Neural-network predictions for real and hypothetical materials

amorphous Al89Y11 oxynitride with 60% N was studied in ML-r2SCAN+rVV10 (remark: a learned potential made the glass), where its per-atom formation energy equals -2.11 eV per atom.